Estimates for ideal, clean interfaces

Within ML-estimated r2SCAN+rVV10, R-3c Zr3O(0001) on Fm-3m Ag(110) is found to have a work of separation of 2.86 J/m².